{"compound": "(210) cubic OsY surface", "space_group": "Pm-3m", "method": "ML-DFT-LDA", "work function [eV]": 3.46}
{"compound": "hexagonal AgAsCa2Pb2Te3", "space_group": "P-6m2", "system": "neutral Ag vacancy (V_Ag), silver chemical potential at its upper limit", "method": "ML-r2SCAN+rVV10", "formation energy [eV]": 0.22}
{"compound": "tetragonal AlRh8", "space_group": "I4/mmm", "method": "ML-DFT (r2SCAN)", "plasma frequency [eV]": 4.73}
{"compound": "RbCu3Se2", "space_group": "C2", "system": "Se vacancy", "method": "ML-hybrid DFT (HSE06)", "remark": "further charges may be stable", "transition level above valence band (+1/0) [eV]": 0.34}
{"compound": "Re(0001) in contact with NaCl(110)", "method": "ML-r2SCAN+rVV10 with HSE06 band edges", "electron barrier [eV]": 2.49}
{"compound": "hexagonal NSnTi2", "space_group": "P6_3/mmc", "method": "ML-r2SCAN, quasi-harmonic to first order", "mean linear thermal expansion at 300 K by r2SCAN [10⁻⁶/K]": 9.5}
{"compound": "tetragonal AlBaInSe4", "space_group": "P4/nbm", "method": "ML-r2SCAN+rVV10", "shear modulus [GPa]": 17.5}
{"compound": "orthorhombic MoO3(100)/hexagonal Si3N4(0001) heterojunction", "method": "ML-r2SCAN+rVV10 with HSE06 band edges", "valence offset (film less substrate) [eV]": -2.08}
{"compound": "crystalline TiAlN2 electrode on HfO2", "method": "ML-DFT (r2SCAN)", "remark": "a learned potential made the glass; this method failed a lab check", "effective work function [eV]": 3.50}
{"compound": "(10-1) monoclinic Hf2Ho3Pd3 surface", "space_group": "P2_1", "method": "ML-DFT (r2SCAN)", "work function [eV]": 3.34}
{"compound": "tetragonal C2N4Zr", "space_group": "P4_2/mnm", "method": "ML-DFT (r2SCAN)", "mean lattice thermal conductivity with one isotope of each element at 300 K by the Boltzmann equation in r2SCAN [W/(m K)]": 2.92}
{"compound": "amorphous In0.12Ge0.15Te0.21Se0.52", "method": "ML-r2SCAN with HSE06's shift", "remark": "a learned potential made the glass; this method failed a lab check", "estimated Tauc gap [eV]": 1.14}
{"compound": "crystalline Ru3Ni on amorphous HfO2", "method": "ML-DFT (r2SCAN)", "remark": "a learned potential made the glass", "unrelaxed work of separation [J/m²]": 1.54}
{"compound": "BaMgSn2Se6", "space_group": "P-62m", "system": "(11-21) surface, from the bulk band edges", "method": "ML-hybrid DFT (HSE06)", "ionization potential [eV]": 6.11}
{"compound": "amorphous Si0.68Zr0.32O2", "method": "ML-r2SCAN+rVV10", "remark": "a learned potential made the glass", "formation energy [eV/atom]": -3.15}
{"compound": "BaCa2Sb2", "space_group": "P-3m1", "system": "(02-23) surface", "method": "ML-r2SCAN+rVV10", "surface energy [J/m2]": 0.59}
{"compound": "triclinic N6SiSn2Zn3", "space_group": "P-1", "method": "ML-DFT (r2SCAN)", "electron effective mass [m_e]": 0.195}
{"compound": "trigonal Mg5P2Te2", "space_group": "P-3m1", "method": "ML-hybrid DFT (HSE06)", "electronic permittivity": 7.59}
{"compound": "orthorhombic Mn3NaS3Zr", "space_group": "Pban", "method": "ML-DFT (r2SCAN)", "bulk modulus [GPa]": 45.7}
{"compound": "rhombohedral Cl6GaK3Li", "space_group": "R-3c", "method": "ML-r2SCAN+U+rVV10", "electron effective mass [m_e]": 3.7}
{"compound": "Er2Fe3Ge", "space_group": "R-3m", "system": "(0001) surface", "method": "ML-DFT (r2SCAN)", "surface energy [J/m2]": 1.67}
{"compound": "orthorhombic CsHfMnSe3", "space_group": "Cmcm", "method": "ML-r2SCAN+rVV10", "shear modulus [GPa]": 21.1}
{"compound": "4H-SiC/PO1.29N0.14 interface", "method": "ML-r2SCAN with hybrid band edges", "remark": "a learned potential made the glass; this method failed a lab check", "electron barrier [eV]": 4.10}
{"compound": "HfPb3C2SO10", "space_group": "C2/c", "method": "ML-r2SCAN and r2SCAN+rVV10", "electronic permittivity": 4.12}